Estimates for ideal, clean interfaces

## P6_3/mmc Nb2AlC(0001)/Pm-3m AuZn(110) stack
estimated r2SCAN+rVV10 results
W_sep: 4 J m-2

## NiAl(110) coating on orthorhombic perovskite-type LaScO3(010)
estimated r2SCAN+rVV10 results
remark: this method failed a lab check: a work of adhesion's change between two substrates
W_sep: 1.5 J m-2

## Fm-3m TiN(100) on I41md TaP(001)
estimated r2SCAN+rVV10 results
W_sep: 2.9 J m-2

## R-3m CaCN2(01-12) on R-3c NdAlO3(10-14)
estimated r2SCAN+rVV10 results
W_sep: 1.2 J m-2

## P6/mmm YGa2(10-11)/P6_3/mmc Co(0001) stack
estimated r2SCAN+rVV10 results
W_sep: 3.1 J m-2

## P6_3/mmc NiSb(10-10)/Fddd TiSi2(111) stack
estimated r2SCAN+rVV10 results
W_sep: 1.7 J m-2

## Pnma PtSi(011)/P4/mmm FePt(101) stack
estimated r2SCAN+rVV10 results
W_sep: 2.9 J m-2

## P4/nmm BaHI(001)/I4/mmm Rb2HgO2(001) stack
estimated r2SCAN+rVV10 results
W_sep: 0.1 J m-2

## P6/mmm ThNi2(0001)/P-3m1 Ag2F(10-10) stack
estimated r2SCAN+rVV10 results
W_sep: 3.6 J m-2

## I4/mcm Ta2Si(101)/P6_3/mmc Pt2Si3(0001) stack
estimated r2SCAN+rVV10 results
W_sep: 3.6 J m-2

## I-42m Cu2CdSiTe4(110) on Pn-3m Cu2O(110)
estimated r2SCAN+rVV10 results
W_sep: 1.1 J m-2

## Fm-3m YSe(100) on Pm-3m ThRh3(111)
estimated r2SCAN+rVV10 results
W_sep: 2.3 J m-2

## Pa-3 PdAs2(110)/I4/m Ti4O5(101) stack
estimated r2SCAN+rVV10 results
W_sep: 2.9 J m-2

## C2/c Cu6Sn5(100)/C2/m TaSb2(10-1) stack
estimated r2SCAN+rVV10 results
W_sep: 1.3 J m-2

## R3m KNO3(11-20)/P4_2/nmc ZrO2(100) stack
estimated r2SCAN+rVV10 results
W_sep: 0.8 J m-2

## P6_3/mcm Hf5Ge3(10-11)/P-62m Pd2Si(10-10) stack
estimated r2SCAN+rVV10 results
W_sep: 3.6 J m-2

## P-3m1 Ta2C(0001)/Pnma Bi2S3(100) stack
estimated r2SCAN+rVV10 results
remark: this method failed a lab check: work of separation
W_sep: 2.7 J m-2

## Pb(001) coating on TiAl-terminated antiperovskite-type Ti3AlC(001)
estimated r2SCAN+rVV10 results
remark: this method has passed no lab check, and failed one on pairs that react
W_sep: 1.6 J m-2

## Fd-3m LuIr2(110)/Fd-3m Ca2Nb2O7(110) stack
estimated r2SCAN+rVV10 results
remark: this method failed a lab check: work of separation
W_sep: 1.6 J m-2

## Ni(111) coating on zircon-type YPO4(100)
estimated r2SCAN+rVV10 results
remark: this method failed a lab check: a work of adhesion's change between two substrates
W_sep: 0.9 J m-2

## Fm-3m LaH2(111)/P-3m1 Hf2N2S(0001) stack
estimated r2SCAN+rVV10 results
remark: this method failed a lab check: work of separation
W_sep: 1.5 J m-2

## Cmcm V2B3(010)/F-43m AlSb(100) stack
estimated r2SCAN+rVV10 results
remark: this method failed a lab check: work of separation
W_sep: 2.8 J m-2

## I4_1md NbP(001)/F-43m YNiBi(110) stack
estimated r2SCAN+rVV10 results
remark: this method failed a lab check: work of separation
W_sep: 2.8 J m-2

## Pm-3m NbIr3(100)/P6/mmm YCu5(10-10) stack
estimated r2SCAN+rVV10 results
W_sep: 4.3 J m-2

## I4/mcm Hf2Si(001)/Fm-3m TiC(100) stack
estimated r2SCAN+rVV10 results
W_sep: 3.5 J m-2

## F-43m ZnSe(111)B/R-3m Bi2Se3(0001) stack
estimated r2SCAN+rVV10 results
W_sep: 0.3 J m-2

## R-3c LaCuO3(11-20)/P4/mmm TiAl(001) stack
estimated r2SCAN+rVV10 results
W_sep: 6.6 J m-2

## Fm-3m Co2MnGe(100) on P42/mnm TiO2(100)
estimated r2SCAN+rVV10 results
remark: this method failed a lab check: work of separation
W_sep: 1.4 J m-2

## Fm-3m Au(111) on P63/mmc MnAs(10-10)
estimated r2SCAN+rVV10 results
W_sep: 1.5 J m-2

## Pm-3m ScPt(110)/P-42_1c Pd4S(110) stack
estimated r2SCAN+rVV10 results
W_sep: 3.5 J m-2

## P4/nmm BiOBr(001)/Fm-3m PbSe(100) stack
estimated r2SCAN+rVV10 results
W_sep: 0.3 J m-2

## R-3m Ge4As2Te7(0001) on Fm-3m Cs2PbCl6(110)
estimated r2SCAN+rVV10 results
W_sep: 0.3 J m-2